crystal	symmetry	functional	A^U
cubic Al5Pd24	I-43m	ML-r²SCAN	0.81
GaGeTe	R-3m	ML-r²SCAN+rVV10	1.66
orthorhombic Cu21Co17Ti35Zr2	Cmmm	ML-r²SCAN	0.33
triclinic Zr7S12	P-1	ML-r²SCAN	0.71
hexagonal Sn3Zr5Hf8S3	P63/mcm	ML-r²SCAN	0.185
orthorhombic In4PdMn3	Pmmm	ML-r²SCAN	0.84
Sr2Pt8Ge	Amm2	ML-r²SCAN	0.219
tetragonal Pd3Ir5Ni2Nb10	P4/mmm	ML-r²SCAN	1.05